Learned estimates of DFT results.

[ML-r2SCAN+rVV10] I41/amd Sn(101) on I4/m Ta4N5(001): contact potential = 1.48 eV
[ML-r2SCAN+rVV10] hexagonal Ti(0001)/δ-NbN(100) interface: contact potential = 1.59 eV
[ML-r2SCAN+rVV10] Pbcn W2C(010) on Fm-3m VH2(111): contact potential = 0.18 eV
[ML-r2SCAN+rVV10] β-WP2(010)/tetragonal TaO2(100) interface: contact potential = 0.50 eV